Rough figures, taken from calculations and perturbed at random

We ran approximate HSE06 on mobile interstitial H with charge +1 in ZnO (P63mc) (wurtzite) and found that its long-range migration barrier (in all three dimensions) is 0.81 eV.

We ran approximate r2SCAN on Ni_i, q = 0 in La2O3 (hexagonal) and found that its activation energy for migration (within the (0 0 1) plane) is 0.36 eV.

We ran approximate r2SCAN on In(i) in the +3 charge state in CdTe (zinc-blende) (remark: In r2SCAN a form with the displaced host atom further from the guest, or the host further rearranged, lies up to 0.6 eV below the lowest compact form) and found that its migration barrier (in all three dimensions) is 1.07 eV.

When interstitial F [-1] in SiO2 (α-quartz) is calculated with approximate HSE06, the activation energy for migration (along [0 0 1]) is 0.4 eV.

We ran approximate r2SCAN on Se on Te moving with a neighbouring V_Te, q = 0 in ZnTe (zinc-blende) and found that its kinetic barrier to long-range diffusion (in all three dimensions) is 2.26 eV.

We ran approximate r2SCAN on gold migration by the interstitial mechanism in InP (F-43m) (zinc-blende, charge +1) and found that its migration barrier (in all three dimensions) is 0.53 eV.

When the 0 state of Pt in interstitial configuration in ZrO2 (monoclinic) is calculated with approximate HSE06 (remark: The lowest form's or the saddle's largest moves, in the smaller cell and then in HSE06, add up to over 0.8 Å, so HSE06's value is less sure), the migration barrier (within the (1 0 0) plane) is 2.25 eV.

We ran approximate r2SCAN on Cl_int(-1) in Al2O3 (θ-phase) and found that its migration barrier (along [0 1 0]) is 0.05 eV.

When the +3 state of the interstitial La atom in C (diamond-cubic) is calculated with approximate r2SCAN (remark: In r2SCAN, with 2 unpaired electrons, a form that isn't compact lies up to 1.6 eV below the one that the barrier counts from), the migration barrier (in all three dimensions) is 2.57 eV.

When As atom at an interstitial site [-1] in WS2 (bulk 2H) is calculated with approximate HSE06 (remark: In r2SCAN a form with the displaced host atom further from the guest, or the host further rearranged, lies up to 0.3 eV below the lowest compact form), the diffusion barrier (within the (0 0 1) plane) is 1.39 eV.

We ran approximate HSE06 on the S interstitial [-2] in polar orthorhombic HfO2 and found that its migration barrier (along [0 0 1]) is 1.59 eV.

When silicon migration by the vacancy mechanism in BAs (F-43m) (zinc-blende, on B's site, paired with a vacancy of B, charge -2) is calculated with approximate r2SCAN, the kinetic barrier to long-range diffusion (in all three dimensions) is 3.27 eV.